zircon-type ThGeO4 | ML-r²SCAN | static dielectric constant ε0: 13
Cs1 Te3 Th2(10-12) surface in P6_3/mmc | ML-r²SCAN | γ_surf: 0.4 J/m²
amorphous Si40La23Ca21B16 oxynitride with 77% N | ML-r²SCAN (remark: a learned potential made the glass) | DC dielectric constant: 15
Y5Ge3 on BP(110) | ML-r²SCAN with HSE06 band edges (remark: this method failed a lab check) | electron barrier height: 1.3 eV
Fe1 Ga1 La3 S7(11-20) surface in P6_3, from the bulk band edges | ML-HSE | VBM depth below vacuum: 4.2 eV
Fe(110)/ReB2(10−10) interface | ML-r²SCAN+rVV10 (remark: this method failed a lab check) | work of separation: 5.1 J/m²
R3m BaTiO3(11-20) on P42/mnm SnO2(100), fit 2 | ML-r²SCAN+rVV10 (remark: this method failed a lab check) | work of separation: 1.5 J/m²
As4 Ca2 Ir1 Rh3 in Fmm2 | ML-r²SCAN | bulk modulus K: 120 GPa